These calculated values have been blurred a little, so none is exact

diamond cubic Si (#227), complex of a substitutional aluminum impurity and a substitutional aluminum impurity (AlSi–AlSi); approximate hybrid DFT (HSE06); charge-state transition level (1-/0) referenced to the VBM 0.05 eV